junction between NaTa$_{0.5}$Sb$_{0.5}$O$_{3}$ and LaSc$_{0.5}$In$_{0.5}$O$_{3}$, coherently strained to (001)-oriented KTaO$_{3}$ by an ML model of a dielectric-dependent hybrid + SOC (remark: this method failed a lab check) -> electron barrier from the first layer into the second 2.1 eV
junction between β-Al$_{0.25}$In$_{0.25}$Ga$_{1.5}$O$_{3}$ and β-Al$_{0.75}$Ga$_{1.25}$O$_{3}$, coherently strained to (001)-oriented β-AlGaO$_{3}$ by an ML model of a dielectric-dependent hybrid + SOC (remark: this method failed a lab check) -> electron barrier from the first layer into the second 0.7 eV
junction between BaHf$_{0.75}$Ge$_{0.25}$O$_{3}$ and PbZrO$_{3}$, coherently strained to (001)-oriented Ba$_{0.5}$Pb$_{0.5}$HfO$_{3}$ by an ML model of a dielectric-dependent hybrid + SOC (remark: this method failed a lab check) -> electron barrier from the first layer into the second -1.3 eV
junction between K$_{0.5}$Ag$_{0.5}$NbO$_{3}$ and PbZr$_{0.75}$Sn$_{0.25}$O$_{3}$, coherently strained to (001)-oriented Ba$_{0.5}$Pb$_{0.5}$TiO$_{3}$ by an ML model of a dielectric-dependent hybrid + SOC (remark: this method failed a lab check) -> electron barrier from the first layer into the second 1.0 eV
junction between β-Al$_{0.5}$In$_{0.25}$Ga$_{1.25}$O$_{3}$ and β-Al$_{1.25}$In$_{0.5}$Ga$_{0.25}$O$_{3}$, coherently strained to (001)-oriented β-Al$_{1.25}$In$_{0.5}$Ga$_{0.25}$O$_{3}$ by an ML model of a dielectric-dependent hybrid + SOC (remark: this method failed a lab check) -> electron barrier from the first layer into the second 0.2 eV
junction between Sr$_{0.5}$Ca$_{0.5}$TiO$_{3}$ and SrZr$_{0.25}$Hf$_{0.75}$O$_{3}$, coherently strained to (001)-oriented PrScO$_{3}$ by an ML model of a dielectric-dependent hybrid + SOC (remark: this method failed a lab check) -> electron barrier from the first layer into the second 2.0 eV
junction between Na$_{0.5}$Ag$_{0.5}$TaO$_{3}$ and NaTaO$_{3}$, coherently strained to (001)-oriented KTa$_{0.5}$Nb$_{0.5}$O$_{3}$ by an ML model of a dielectric-dependent hybrid + SOC (remark: this method failed a lab check) -> electron barrier from the first layer into the second 0.1 eV
junction between KNbO$_{3}$ and BiInO$_{3}$, coherently strained to (001)-oriented Ca$_{0.5}$Pb$_{0.5}$HfO$_{3}$ by an ML model of a dielectric-dependent hybrid + SOC (remark: this method failed a lab check) -> electron barrier from the first layer into the second 1.3 eV
junction between β-Al$_{1.25}$Ga$_{0.75}$O$_{3}$ and β-Al$_{0.75}$Ga$_{1.25}$O$_{3}$, coherently strained to (010)-oriented β-Al$_{0.25}$In$_{0.25}$Ga$_{1.5}$O$_{3}$ by an ML model of a dielectric-dependent hybrid + SOC (remark: this method failed a lab check) -> electron barrier from the first layer into the second -0.5 eV
junction between β-In$_{0.25}$Ga$_{1.75}$O$_{3}$ and β-AlIn$_{0.25}$Ga$_{0.75}$O$_{3}$, coherently strained to (−201)-oriented β-Al$_{1.5}$In$_{0.5}$O$_{3}$ by an ML model of a dielectric-dependent hybrid + SOC (remark: this method failed a lab check) -> electron barrier from the first layer into the second 0.7 eV
BaZr0.5Ti0.5O3/CaHf0.25Sn0.75O3 on Ba0.5Ca0.5Hf0.5Ti0.5O3(001) by an ML model of a dielectric-dependent hybrid + SOC (remark: this method failed a lab check) -> electron barrier from the first layer into the second 0.8 eV
junction between BaZr$_{0.75}$Ti$_{0.25}$O$_{3}$ and SrZr$_{0.75}$Ti$_{0.25}$O$_{3}$, coherently strained to (001)-oriented GdScO$_{3}$ by an ML model of a dielectric-dependent hybrid + SOC (remark: this method failed a lab check) -> electron barrier from the first layer into the second 0.3 eV